Estimated by a model fitted to DFT

monoclinic HfO2, Zr substituting for Hf immediately neighbouring the Be_Hf substitutional defect by estimated HSE06 (remark: shallow levels aren't counted) → ε(+1/0) above the valence band maximum 0.72 eV
m-ZrO2, nearest-neighbour pair of In on the Zr sublattice and the Ti_Zr substitutional defect by estimated HSE06 (remark: shallow levels aren't counted) → 0/-1 thermodynamic level (from VBM) 0.67 eV
wurtzite AlN, As substituting for N paired with Mg on the Al site by estimated HSE06 (remark: shallow levels aren't counted) → ε(+2/+1) referenced to the valence band edge 1.03 eV
wurtzite GaN [P63mc], substitutional germanium on the gallium sublattice next to tungsten replacing a gallium atom by surrogate HSE06 (remark: shallow levels aren't counted) → thermodynamic charge transition level (+4/+3) from the valence band 0.71 eV